Learned estimates of DFT results (not first-principles results):

When GaAlSe3 [Cc] is calculated with ML-r²SCANh, the high-frequency relative permittivity is 5.97.
We ran ML-r²SCAN+rVV10 on a Sb(0001) coating on ZnF2(110) (rutile structure) (remark: this method failed a lab check) and found that its work of interfacial separation per unit area is 0.32 J m⁻².